crystal & symmetry & system & theory & remark & result \\
\hline
InAs$_{1-x}$P$_x$ (x = 0.6875)/Al$_{0.75}$Ga$_{0.25}$As$_{0.5625}$P$_{0.4375}$ heterojunction, (001) orientation, at the in-plane lattice constant of InP & - & - & ML-HSE06 + spin-orbit coupling & this method failed a lab check & electron barrier from the first layer into the second 0.36 eV \\
trigonal MgTiTeO$_6$ & P-31c & - & ML-r2SCAN meta-GGA & - & bulk modulus 129 GPa \\
1L-SnS contacted by NbC(100) & - & - & ML-r2SCAN+rVV10 with HSE06 band edges & this method failed a lab check & electron barrier 0.60 eV \\
(10-1)-oriented monoclinic Sr$_9$Ni$_2$Zn$_4$O$_{14}$ surface & C2/m & from the bulk band edges & ML-HSE06 hybrid DFT & - & ionization potential 3.66 eV \\
triclinic Be$_2$B$_6$O$_{11}$ & P1 & (Be_B + B_Be) defect complex, charge: 0 & ML-r2SCAN meta-GGA & - & energy to exchange two nearby atoms 0.36 eV \\
cubic magnesium selenide (MgSe) & F-43m & (110) surface plane & ML-r2SCAN meta-GGA & - & ionization potential 6.48 eV \\
Mg2AlAsN4 & Pmn21 & (210) surface & ML-r2SCAN meta-GGA & - & ionization potential 4.91 eV \\
a-Si$_{0.5}$Li$_{0.34}$Ge$_{0.16}$O$_{1.49}$ & - & - & ML-r2SCAN+rVV10 & a learned potential made the glass & Young's modulus 67 GPa \\
a-Te$_{0.74}$As$_{0.13}$Ge$_{0.08}$Sb$_{0.05}$ & - & - & ML-r2SCAN+D3 & a learned potential made the glass & estimated gap without tail states 0.92 eV \\
Mn4Sc3N & P-6m2 & - & ML-r2SCAN meta-GGA & - & formation energy -0.51 eV/atom \\
K2Rh(IO3)6 & R-3 & - & ML-HSE06 hybrid DFT & - & estimated band gap 2.17 eV \\
InP/In0.3125Al0.5Ga0.1875As on In0.375Al0.625As(001) & - & - & ML-HSE06 + spin-orbit coupling & this method failed a lab check & hole barrier from the first layer into the second -0.17 eV \\